Surrogate-model predictions

Q: What does ML-estimated r2SCAN+rVV10 give for the LaNi₂ (111)/NbGa₃ (001) interface?
A: The W_sep is 2.38 J m⁻².

Q: What does ML-estimated r2SCAN+rVV10 give for Au (001) deposited on RhSi (110) (remark: this method has passed no lab check, and failed one on pairs that react)?
A: The W_sep is 2.54 J m⁻².

Task: estimate the ML-estimated r2SCAN+rVV10 result for the tetragonal MoO₂ (100)/La₄Ti₃O₁₂ (01-12) interface (remark: this method failed a lab check: work of separation).
Answer: W_sep 1.01 J m⁻²

Q: What does ML-estimated r2SCAN+rVV10 give for P-3m1 PtTe2(0001) on I41/amd CaCrO4(101) (remark: this method failed a lab check: work of separation)?
A: The W_sep is 0.32 J m⁻².

Q: What does ML-estimated r2SCAN+rVV10 give for the TiAl (101)/SnS (100) interface (remark: this method failed a lab check: work of separation)?
A: The W_sep is 1.61 J m⁻².

Q: What does ML-estimated r2SCAN+rVV10 give for Sr(111) on N-ended TaN(0001) (tungsten carbide structure) (remark: this method has passed no lab check, and failed one on pairs that react)?
A: The W_sep is 3.58 J m⁻².

Q: What does ML-estimated r2SCAN+rVV10 give for the NdCd (110)/Pd₄Se (100) interface?
A: The W_sep is 3.58 J m⁻².

Task: estimate the ML-estimated r2SCAN+rVV10 result for the NiSi (001)/LaS (100) interface.
Answer: W_sep 1.77 J m⁻²